| compound | space group | theory | mean electron mass [m_e] |
|---|---|---|---|
| HfSnCl6 | P-31c, no. 163 | ML-r²SCAN+rVV10 | 4.1 |